Surrogate-model predictions

Compound, Symmetry, Case, Method, Remark, Result
rutile germanium oxide, -, In–P complex (In_{Ge}–P_{Ge}), ML-estimated HSE06, shallow levels aren't counted, (+/0) CTL below the CBM 3.61 eV
alpha-quartz SiO2, P3221, N on O's site next to Sr on Si's site, ML-estimated HSE06, shallow levels aren't counted, (0/-) CTL below the CBM 4.71 eV